{"formula": "ScMgCo", "sg": "Cmcm", "xc": "ML-DFT (r2SCAN)", "Young's modulus [GPa]": 90}
{"formula": "Zr5Mn4Ga", "sg": "P4/mmm, no. 123", "xc": "ML-DFT (r2SCAN)", "magnetic energy difference ΔE = E_other − EFM (lowest-energy other order) [meV per magnetic atom]": -24}
{"formula": "In2GaSb3", "sg": "I-4m2, no. 119", "case": "for T = 300 K", "xc": "ML-r2SCAN+rVV10", "phonon frequency below which 50% of the heat is carried [cm⁻¹]": 30.9}
{"formula": "PrTi9Al4In9Co2Mo3", "sg": "P-6", "xc": "ML-DFT (r2SCAN)", "C_abs/V of a small sphere in water (400–700 nm) [μm²/μm³]": 12.1}